CaNiGeH [Amm2] by ML-r²SCAN -> estimated VBM–CBM gap 0.00 eV
FrRb3O [Pm-3m] by ML-PBEsol -> estimated VBM–CBM gap 0.00 eV
K2GeSbS4I [P21] by ML-r²SCAN+rVV10 -> estimated VBM–CBM gap 2.38 eV
LaAlPd2 [Pmmn] by ML-r²SCAN -> estimated VBM–CBM gap 0.00 eV
Hf6P [P-3m1] by ML-r²SCAN -> estimated VBM–CBM gap 0.00 eV
Ca8MgSc2In6Rh2 [C2] by ML-r²SCAN -> estimated VBM–CBM gap 0.00 eV
KH4F5 [I4/m] by ML-r²SCAN+rVV10 -> estimated VBM–CBM gap 7.71 eV
Ti2La4As3N2 [I-4] by ML-r²SCAN+rVV10 -> estimated VBM–CBM gap 0.00 eV
Ca2Rh2Sn [Immm] by ML-r²SCAN -> estimated VBM–CBM gap 0.00 eV
HgH3Au3F14 [R3c] by ML-r²SCAN+rVV10 -> estimated VBM–CBM gap 2.00 eV
Au2Ti5In [Amm2] by ML-r²SCAN -> estimated VBM–CBM gap 0.00 eV
NaScPuCl6 [P-31c] by ML-r²SCAN+U+rVV10 -> estimated VBM–CBM gap 0.23 eV
CaMg3Cu [P2_1/m] by ML-r²SCAN -> estimated VBM–CBM gap 0.00 eV
BaMg4Au2 [P42/mnm] by ML-r²SCAN -> estimated VBM–CBM gap 0.00 eV
LaPt3Be2 [I4/mcm] by ML-r²SCAN -> estimated VBM–CBM gap 0.00 eV
Pt4AlP [P4/mmm] by ML-r²SCAN -> estimated VBM–CBM gap 0.00 eV